Surrogate-model predictions

- Pm-3m LaSn3(110) on P21/m MoTe2(001): ML-r²SCAN+rVV10 ideal work of separation (W_sep) 0.74 J m⁻²
- monoclinic Pd7Se2 (001)/B2 ThTe (110): ML-r²SCAN+rVV10 ideal work of separation (W_sep) 3.27 J m⁻²
- hexagonal TaB2 (0001)/trigonal CaI2 (0001): ML-r²SCAN+rVV10 (remark: this method failed a lab check: work of separation) ideal work of separation (W_sep) 0.41 J m⁻²
- Fddd TiSi2(111) on P63/mmc Sr(0001): ML-r²SCAN+rVV10 ideal work of separation (W_sep) 1.94 J m⁻²
- Cu3Au (111) coating on YAlO3 (001): ML-r²SCAN+rVV10 (remark: this method failed a lab check: a work of adhesion's change between two substrates) separation work 1.06 J m⁻²
- delafossite PtCoO2 (0001)/trigonal MgI2 (0001): ML-r²SCAN+rVV10 (remark: this method failed a lab check: work of separation) ideal work of separation (W_sep) 0.91 J m⁻²
- cubic PbSe (110)/tetragonal CsAuCl3 (112): ML-r²SCAN+rVV10 ideal work of separation (W_sep) 0.33 J m⁻²
- tetragonal VNi3 (001)/body-centered cubic V (111): ML-r²SCAN+rVV10 ideal work of separation (W_sep) 5.13 J m⁻²